compound; theory; remark; electron barrier from the first layer into the second [eV]
Hg0.1875Zn0.8125S0.4375Se0.5625/gallium arsenide heterojunction, strained to GaAs (110); ML-HSE06 + SOC; this method failed a lab check; 0.28